Estimates for ideal, clean interfaces

We ran ML-estimated r2SCAN+rVV10 on tetragonal MnO₂(100) on tetragonal BaSe₃(100) and found that its W_sep is 0.8 J/m^2.
We ran ML-estimated r2SCAN+rVV10 on rhombohedral ZrCl₂(0001) on SiC(110) (F-43m) and found that its W_sep is 0.33 J/m^2.
We ran ML-estimated r2SCAN+rVV10 on CrB-type NiB(010) on cubic BaF₂(110) (remark: this method failed a lab check: work of separation) and found that its W_sep is 0.5 J/m^2.
When P-3m1 MgCl2(0001) on R-3 CrI3(0001) is calculated with ML-estimated r2SCAN+rVV10, the W_sep is 0.19 J/m^2.